Estimates, from a fitted model

Columns: ML-estimated Young's modulus [GPa]; ML-estimated bulk modulus B [GPa]; ML-estimated average atomic volume [Å³ per atom]; ML-estimated formation enthalpy [eV/atom]
SnBSi, 142, 100, 16.30, 0.02
ZnFe3Sb [Pm-3m], 134, 114, 14.61, -0.06
HfVTaTiZrN5, 387, 270, 10.69, -1.60
Sc₃FeO₆, 216, 189, 11.40, -3.34
La₀.₂₅₈Ta₀.₁₇₂Mn₀.₂₁Nb₀.₃₆C, 303, 203, 12.67, -0.54
Sc₇Sr₂I₁₂N [P-1], 34.6, 26.0, 31.8, -1.46
Ti₀.₉₈In₀.₀₂, 120, 104, 17.66, -0.04
Y₃NbGe₇, 152, 94, 19.62, -0.70
Nb₂.₇₆Mn₀.₂₄, 104, 182, 17.57, -0.02
MnFe₁.₉₄Co₀.₀₆Si, 317, 218, 11.03, -0.28
MnZrS₂P₂, 153, 97, 16.64, -1.08
Ni₆Ge₁.₄₇P₁.₅₃, 172, 180, 11.58, -0.40
Al₀.₆₄Au₀.₁₆Rh₆.₃₂W₀.₈₈, 328, 263, 13.92, -0.26
Ta₀.₀₈Fe₀.₉₂, 219, 165, 12.31, -0.03
Hf4Ti6C7N3, 466, 254, 11.10, -1.30
Ag3Al0.06Si0.94, 93, 104, 16.40, 0.04
Nb₀.₆Mn₂.₄, 212, 148, 13.39, -0.11
Ti₁.₇₂Ni₂Sn₁.₂₈, 161, 143, 15.26, -0.50
TmIO₄, 91, 84, 14.13, -1.92
MnCu₂Sb, 75, 86, 15.35, -0.06
Y₃SbO₃, 116, 98, 18.56, -3.12
Ti₀.₁V₀.₉C, 459, 275, 9.40, -0.56
HMn₂O₄ [Fd-3m], 137, 132, 9.26, -1.76
Sn8Pd5, 89, 98, 20.8, -0.51